# Machine-learning estimates for known or invented materials (not calculations)

a (001)-oriented TiVIr<sub>7</sub>Rh<sub>13</sub> surface (Pm) was studied in ML-r2SCAN, where its surface energy γ equals 2.5 J/m².
Rb<sub>2</sub>Ni(PO<sub>4</sub>)F (P2<sub>1</sub>/c) was studied in ML-r2SCAN+U, where its effective mass of electrons equals 34 m_0.
Within ML-r2SCAN, Ti<sub>3</sub>Fe<sub>4</sub>Si (Pmma) is found to have a predicted bandgap of 0.0 eV.
Within ML-r2SCAN+rVV10, amorphous tantalum lanthanum aluminum oxide (La/(Ta+La+Al) = 0.32, Al/(Ta+La+Al) = 0.16) (remark: a learned potential made the glass) is found to have a modulus of elasticity of 91 GPa.
LaYIn<sub>2</sub> (P4/mmm) was studied in ML-r2SCAN, where its predicted bandgap equals 0.0 eV.
Within ML-r2SCAN, Pd<sub>12</sub>Mg<sub>3</sub>As (P4/mmm) is found to have a Drude plasma frequency of 4.0 eV.
Within ML-r2SCAN+rVV10 with HSE06 band edges, monolayer GeS on Au(111) (remark: this method failed a lab check) is found to have an n-type Schottky barrier of 1.3 eV.
Within ML-r2SCAN, a neutral vacancy on the O sublattice in Ca<sub>4</sub>Pb<sub>2</sub>O<sub>9</sub> (P2<sub>1</sub>/c) (O-rich) is found to have an E<sub>form</sub> of 0.7 eV.
amorphous As11Se89 was studied in ML-HSE06 (remark: a learned potential made the glass), where its predicted band gap (tail states excluded) equals 2.2 eV.
a (010)-oriented ZrMoSb<sub>4</sub> surface (Cm) was studied in ML-RPBE, where its E<sub>ads</sub>(O) from RPBE equals -1.2 eV.
Within ML-HSE06, Sm3AuO6 (P-1) (remark: 4f levels left out) is found to have a predicted bandgap of 3.4 eV.
PuReH2Cl8 (P-1) was studied in ML-r2SCAN+rVV10, where its formation energy from the elements equals -1.3 eV/atom.
Within ML-r2SCAN, LaGe3N5 (P212121) is found to have an ε<sub>∞</sub> of 5.6.
Ge<sub>2</sub>Si<sub>2</sub>O<sub>7</sub> (C2/c) was studied in ML-HSE06, on the structure from r2SCAN+U, where its ε<sub>∞</sub> equals 2.7.
Bi2IrO7 (Pc) was studied in ML-r2SCAN (remark: without LO-TO splitting), where its ω<sub>max</sub>(Γ) equals 712 1/cm.
a crystalline Al<sub>3</sub>ZrC<sub>4</sub> gate on SiO<sub>2</sub> was studied in ML-r2SCAN (remark: a learned potential made the glass; this method failed a lab check), where its EWF equals 3.6 eV.
amorphous hafnium silicon niobium oxide (Si/(Hf+Si+Nb) = 0.11, Nb/(Hf+Si+Nb) = 0.1) was studied in ML-r2SCAN+rVV10 (remark: a learned potential made the glass), where its density (d) equals 8.1 g/cm^3.
Within ML-r2SCAN+rVV10 with HSE06 band edges, the SnS<sub>2</sub>(0001) (P-3m1)/MoSe<sub>2</sub>(0001) (P6<sub>3</sub>/mmc) heterointerface is found to have a valence-band offset (SnS<sub>2</sub> minus MoSe<sub>2</sub>) of -1.8 eV.
a Pb(001) coating on La<sub>2</sub>SiO<sub>5</sub>(−101) was studied in ML-r2SCAN+rVV10 (remark: this method failed a lab check), where its work of separation W<sub>sep</sub> equals 0.4 J/m².
Within ML-HSE06, CsK<sub>3</sub>In<sub>2</sub>Cl<sub>6</sub> (C2/m) is found to have a predicted bandgap of 4.2 eV.
Hg<sub>3</sub>GeO<sub>2</sub>N<sub>2</sub> (Pmc2<sub>1</sub>) was studied in ML-HSE06, where its predicted bandgap equals 0.5 eV.
Within ML-r2SCAN+rVV10, H<sub>7</sub>C<sub>4</sub>N<sub>7</sub>O<sub>4</sub> (P-4c2) is found to have an effective mass of electrons of 11 m_0.
O on Se's site in WSe2 (P63/mmc) was studied in an ML model of the study of a defect (r2SCAN+rVV10, against HSE06's band edges) (remark: further charges may be stable), where its defect formation energy at mid-gap under the most favorable growth conditions equals 0.6 eV.
MnScS2 (C2/c) was studied in ML-r2SCAN, where its bulk elastic modulus equals 78 GPa.